# Neural-network predictions for real and hypothetical materials (not simulated directly)

MgCO3 (10−14) covered by NiAl (110)
functional: ML-r²SCAN+rVV10
remark: this method failed a lab check
interface separation energy: 0.41 J m⁻²